Approximate values from a learned model for materials that may not exist.

With ML-r2SCAN meta-GGA, we obtain for the vanadium iridium silicide V12IrSi3 (space group Pmmm, no. 47) a Drude plasma energy ħΩ_p of 2.41 eV.
With ML-r2SCAN meta-GGA, we obtain for Ce4V2Sn7Mo2C3 (space group R3m, no. 160) a Drude plasma energy ħΩ_p of 1.74 eV.